{"compound": "LiIr3O8", "space_group": "P21/c", "system": "neutral Li vacancy, Li-rich", "method": "ML-DFT (r2SCAN)", "defect formation energy [eV]": 4.32}
{"compound": "Rh5Co3", "space_group": "R-3m", "system": "(10-11) surface", "method": "ML-DFT (r2SCAN)", "work function [eV]": 4.74}
{"compound": "RaY2O4", "space_group": "Pnma", "system": "radium vacancy hopping, ion charge: 2, path: the easiest", "method": "ML-HSE06 on a learned potential's paths", "migration barrier [eV]": 0.68}
{"compound": "CsClO4 (cesium perchlorate)", "space_group": "P4/ncc", "method": "ML-hybrid DFT (HSE06)", "predicted band gap [eV]": 7.79}